Values estimated by a neural network for known or invented materials (not simulated directly)

ML-HSE06 predicts that the (100) surface of CoInScS3 (P21/m) (from the bulk band edges) has an IP of 5.2 eV.
ML-r²SCAN+rVV10 gives a (010)-oriented surface of Cs2Te2Se (Cc) (from the bulk band edges) an IP of 3.8 eV.
ML-r2SCAN gives the (100) surface of Al2Te4O11 (P21/c) (from the bulk band edges) an IP of 6.4 eV.
ML-HSE06 predicts that the (110) surface of Be4TeS3 (Pmn21) (from the bulk band edges) has an IP of 6.4 eV.
ML-HSE06 gives a (3-1-21)-oriented surface of Mg32Zn8Te35Se5 (R3) (from the bulk band edges) an IP of 6.2 eV.
ML-HSE06 predicts that the (001) surface of BaCuTaTe4 (I222) (from the bulk band edges) has an IP of 4.8 eV.
ML-HSE06 gives a (102)-oriented surface of TiTcO4 (P-42_1m) (from the bulk band edges) an IP of 7.1 eV.
ML-HSE06 gives a (10-14)-oriented surface of ScI3 (R-3) (from the bulk band edges) an IP of 6.9 eV.
ML-HSE06 gives the (010) surface of Cd2SiB12As6 (Pca21) (from the bulk band edges) an IP of 4.7 eV.
ML-HSE06 predicts that a (10-14)-oriented surface of Na2TeCl6 (R-3) (from the bulk band edges) has an IP of 7.4 eV.
ML-HSE06 gives a (311)-oriented surface of cubic Ba2BiSbO6 (from the bulk band edges) an IP of 4.2 eV.
ML-r2SCAN predicts that a (01-12)-oriented surface of Na2SrCr2O8 (R-3m) (from the bulk band edges) has an IP of 7.4 eV.